Surrogate-model predictions

{"formula": "cubic TaN(100) grown on Li(110)", "xc": "ML-estimated r²SCAN+rVV10", "work per unit area to separate the interface into two free surfaces [J m-2]": 1.65}
{"formula": "Ta5Si3(101) grown on WSe2(0001)", "xc": "ML-estimated r²SCAN+rVV10", "remark": "this method failed a lab check: work of separation", "work per unit area to separate the interface into two free surfaces [J m-2]": 0.99}
{"formula": "YCu5(0001) grown on Er2O2Se(0001)", "xc": "ML-estimated r²SCAN+rVV10", "remark": "this method failed a lab check: work of separation", "work per unit area to separate the interface into two free surfaces [J m-2]": 1.55}
{"formula": "LaMg(110) grown on Sb2Se3(100)", "xc": "ML-estimated r²SCAN+rVV10", "remark": "this method failed a lab check: work of separation", "work per unit area to separate the interface into two free surfaces [J m-2]": 2.32}
{"formula": "YZn(100) grown on CuInTe2(103)", "xc": "ML-estimated r²SCAN+rVV10", "remark": "this method failed a lab check: work of separation", "work per unit area to separate the interface into two free surfaces [J m-2]": 2.32}
{"formula": "CoB(210) grown on SnF4(001)", "xc": "ML-estimated r²SCAN+rVV10", "remark": "this method failed a lab check: work of separation", "work per unit area to separate the interface into two free surfaces [J m-2]": 0.57}
{"formula": "W2C(010) grown on SrCaGe(001)", "xc": "ML-estimated r²SCAN+rVV10", "remark": "this method failed a lab check: work of separation", "work per unit area to separate the interface into two free surfaces [J m-2]": 2.17}
{"formula": "AlInP2(100) [zincblende (110)] grown on Tl2PtCl6(110)", "xc": "ML-estimated r²SCAN+rVV10", "work per unit area to separate the interface into two free surfaces [J m-2]": 0.56}
{"formula": "Pm-3m ScRh3(111) on P-3m1 TiTe2(0001)", "xc": "ML-estimated r²SCAN+rVV10", "work per unit area to separate the interface into two free surfaces [J m-2]": 1.85}
{"formula": "YGa2(10-11) grown on Ti2O(10-10)", "xc": "ML-estimated r²SCAN+rVV10", "work per unit area to separate the interface into two free surfaces [J m-2]": 3.11}
{"formula": "NbB2(10-11) grown on Zr3Te(110)", "xc": "ML-estimated r²SCAN+rVV10", "work per unit area to separate the interface into two free surfaces [J m-2]": 4.01}
{"formula": "LaMg(100) grown on Hf5Si3(0001)", "xc": "ML-estimated r²SCAN+rVV10", "work per unit area to separate the interface into two free surfaces [J m-2]": 2.49}
{"formula": "FeCo(110) grown on Co2B(110)", "xc": "ML-estimated r²SCAN+rVV10", "work per unit area to separate the interface into two free surfaces [J m-2]": 4.47}
{"formula": "Na(111) grown on Ti2AlN(0001)", "xc": "ML-estimated r²SCAN+rVV10", "work per unit area to separate the interface into two free surfaces [J m-2]": 1.55}
{"formula": "Pm-3m ScPt(110) on Fm-3m LiI(100)", "xc": "ML-estimated r²SCAN+rVV10", "remark": "this method failed a lab check: work of separation", "work per unit area to separate the interface into two free surfaces [J m-2]": 0.52}
{"formula": "HfSi(210) grown on TmAu(100)", "xc": "ML-estimated r²SCAN+rVV10", "work per unit area to separate the interface into two free surfaces [J m-2]": 2.73}
{"formula": "Ru2Si(010) grown on Pd3S(001)", "xc": "ML-estimated r²SCAN+rVV10", "work per unit area to separate the interface into two free surfaces [J m-2]": 3.11}
{"formula": "Tl(0001) on Cu2O(111) (cuprite structure)", "xc": "ML-estimated r²SCAN+rVV10", "remark": "this method failed a lab check: a work of adhesion's change between two substrates", "reversible work per unit area to separate the interface into two free surfaces [J m-2]": 1.22}
{"formula": "TiO2(101) (I41/amd) grown on TmOI(001)", "xc": "ML-estimated r²SCAN+rVV10", "work per unit area to separate the interface into two free surfaces [J m-2]": 0.22}
{"formula": "TiSi(001) grown on SnS2(0001)", "xc": "ML-estimated r²SCAN+rVV10", "remark": "this method failed a lab check: work of separation", "work per unit area to separate the interface into two free surfaces [J m-2]": 1.81}
{"formula": "V2AlC(0001) grown on rhombohedral Ga2O3(0001)", "xc": "ML-estimated r²SCAN+rVV10", "remark": "this method failed a lab check: work of separation", "work per unit area to separate the interface into two free surfaces [J m-2]": 3.41}
{"formula": "LaPb3(110) grown on InNbO4(010)", "xc": "ML-estimated r²SCAN+rVV10", "remark": "this method failed a lab check: work of separation", "work per unit area to separate the interface into two free surfaces [J m-2]": 1.43}
{"formula": "P4/mmm MnPt(101) on P6/mmm SrPd5(10-10)", "xc": "ML-estimated r²SCAN+rVV10", "work per unit area to separate the interface into two free surfaces [J m-2]": 3.62}
{"formula": "Zr3O(0001) grown on MgO2H2(0001)", "xc": "ML-estimated r²SCAN+rVV10", "remark": "this method failed a lab check: work of separation", "work per unit area to separate the interface into two free surfaces [J m-2]": 0.65}
{"formula": "P63/mmc WB2(0001) on I4/mmm Ca4As2O(103)", "xc": "ML-estimated r²SCAN+rVV10", "remark": "this method failed a lab check: work of separation", "work per unit area to separate the interface into two free surfaces [J m-2]": 2.45}
{"formula": "YGe(010) grown on SrAgP(0001)", "xc": "ML-estimated r²SCAN+rVV10", "remark": "this method failed a lab check: work of separation", "work per unit area to separate the interface into two free surfaces [J m-2]": 1.69}
{"formula": "TmIn3(100) grown on rock-salt NbN(100)", "xc": "ML-estimated r²SCAN+rVV10", "work per unit area to separate the interface into two free surfaces [J m-2]": 2.09}
{"formula": "Ca4P2O(001) grown on BaSi2O5(100)", "xc": "ML-estimated r²SCAN+rVV10", "work per unit area to separate the interface into two free surfaces [J m-2]": 0.92}
{"formula": "Pd2Si(0001) grown on Sc2C(10-10)", "xc": "ML-estimated r²SCAN+rVV10", "work per unit area to separate the interface into two free surfaces [J m-2]": 2.95}
{"formula": "Ca2SnO4(101) grown on Ca3GeO(121)", "xc": "ML-estimated r²SCAN+rVV10", "work per unit area to separate the interface into two free surfaces [J m-2]": 1.47}
{"formula": "Os(0001) on a CaWO4(001) substrate", "xc": "ML-estimated r²SCAN+rVV10", "remark": "this method failed a lab check: a work of adhesion's change between two substrates", "reversible work per unit area to separate the interface into two free surfaces [J m-2]": 0.87}
{"formula": "P-3m1 MgBr2(0001) on I41/a CaZnF4(112)", "xc": "ML-estimated r²SCAN+rVV10", "work per unit area to separate the interface into two free surfaces [J m-2]": 0.25}